Estimated by a model fitted to DFT

{"compound": "DyH2 (110)/Sn (101) interface", "method": "surrogate r²SCAN+rVV10", "work per unit area to separate the interface into two free surfaces [J m-2]": 1.2}